Estimated by a model fitted to DFT

Compound; Method; Remark; Result
P4/mmm BaNb₄O₆(001)/R-3m PdCoO₂(0001) interface; surrogate r2SCAN+rVV10; -; work of interfacial separation 3.24 J/m2
Fm-3m NbN(100)/Fm-3m Na₂S(110) interface; surrogate r2SCAN+rVV10; this method failed a lab check: work of separation; work of interfacial separation 0.86 J/m2
P-3m1 Mg₃Sb₂(10-11)/P2₁2₁2₁ BaGeO₃(001) interface; surrogate r2SCAN+rVV10; -; work of interfacial separation 0.73 J/m2
Fm-3m Cu(111) on Pa-3 MgSe2(110); surrogate r2SCAN+rVV10; this method failed a lab check: work of separation; work of interfacial separation 1.59 J/m2
Pm-3m ScPt3(100) on Fm-3m LaSe(100); surrogate r2SCAN+rVV10; -; work of interfacial separation 2.76 J/m2
P-43m Cu₃TaS₄(100)/F-43m BeTe(100) interface; surrogate r2SCAN+rVV10; -; work of interfacial separation 1.11 J/m2
P63/mmc Ti2AlC(0001) on R-3m Ti8C5(0001); surrogate r2SCAN+rVV10; -; work of interfacial separation 5.53 J/m2
P63/mmc PtSn(10-10) on Fm-3m Co2FeAl(110); surrogate r2SCAN+rVV10; -; work of interfacial separation 2.8 J/m2
Cmcm YGe(001)/Pnnm InS(010) interface; surrogate r2SCAN+rVV10; this method failed a lab check: work of separation; work of interfacial separation 1.54 J/m2
Cmmm BiTi₈O₇(010)/Fm-3m TiN(100) interface; surrogate r2SCAN+rVV10; -; work of interfacial separation 1.78 J/m2
Pnma TiSi(001)/R-3m RbLaO₂(0001) interface; surrogate r2SCAN+rVV10; this method failed a lab check: work of separation; work of interfacial separation 0.49 J/m2
Pna2₁ ZnGeN₂(010)/P6₃mc ZnO(11-20) interface; surrogate r2SCAN+rVV10; -; work of interfacial separation 3.21 J/m2
Cu₃Au(111) in contact with rock salt-structured ZrC(110); surrogate r2SCAN+rVV10; this method has passed no lab check, and failed one on pairs that react; work of separation (WoS) 3.52 J/m2
Fd-3m TiW(110) [bcc (110)] on P6/mmm YCo5(0001); surrogate r2SCAN+rVV10; -; work of interfacial separation 4.83 J/m2
CuPd(110) on YOF(0001) (rhombohedral oxyfluoride structure); surrogate r2SCAN+rVV10; this method failed a lab check: a work of adhesion's change between two substrates; work of separation (WoS) 0.54 J/m2
Cmcm TaB(111)/P-3m1 Tm₂O₂S(01-11) interface; surrogate r2SCAN+rVV10; this method failed a lab check: work of separation; work of interfacial separation 1.95 J/m2